{"compound": "glassy Te-Ge-S-As (26 at.% Ge, 25 at.% S and 9 at.% As, balance Te)", "method": "ML-r2SCAN+D3", "remark": "a learned potential made the glass", "estimated electronic band gap ignoring tail states [eV]": 1.2}
{"compound": "film of LuMg(100) [Pm3̄m] on BaBiO₃(111) [C2/m]", "method": "ML-r2SCAN+rVV10 with HSE06 band edges", "remark": "this method failed a lab check", "n-type Schottky barrier [eV]": -0.5}
{"compound": "CsF(100) [Fm3̄m]/Ag₂ZnSiS₄(010) [Pc] stack", "method": "ML-r2SCAN+rVV10", "remark": "this method failed a lab check", "interfacial work of separation [J/m2]": 0.3}
{"compound": "Sr₂MnO₄", "space_group": "P2₁/c, monoclinic", "method": "ML-HSE06", "ion-clamped dielectric constant": 3.8}
{"compound": "Ir", "space_group": "Fm3̄m, cubic", "system": "dilute Pt solute", "method": "ML-r2SCAN", "enthalpy of dissolution of the solute from its elemental form [eV]": 0.3}
{"compound": "LiCd₃SbO₆", "space_group": "R3̄c, rhombohedral", "method": "ML-r2SCAN", "remark": "without LO-TO splitting", "highest optical phonon frequency at Γ [cm^-1]": 670}
{"compound": "Zn2MnO4", "space_group": "Imma", "system": "neutral Mn vacancy, Mn-rich", "method": "ML-r2SCAN", "E_f [eV]": 9.3}
{"compound": "amorphous Sb65Sc28B7 oxynitride with 38% N", "method": "ML-r2SCAN+rVV10", "remark": "a learned potential made the glass", "formation energy [eV atom⁻¹]": -1.6}